Surrogate-model predictions

With ML-HSE06 hybrid DFT, we obtain for the N-vacancy pair (N_{i}–V_{Si}) in diamond cubic Si (remark: shallow levels aren't counted) an Ec − ε(+/0) of 0.85 eV. Calculations on the Zn-B pair (Zn_{C}–B_{Si}) in 4H-SiC with surrogate HSE06 hybrid DFT (remark: shallow levels aren't counted) yield an Ec − ε(0/-) of 1.79 eV. With estimated HSE06 hybrid DFT, we obtain for the Be-Be pair (Be_{i}–Be_{Hf}) in m-HfO2 (remark: shallow levels aren't counted) an Ec − ε(2+/0) of 4.91 eV.